Neural-network predictions (not first-principles results).

Formula & Space group & Method & Bulk modulus [GPa] \\
\hline
LuBaLiSe$_{3}$ & Pm & ML-r2SCAN+rVV10 & 48 \\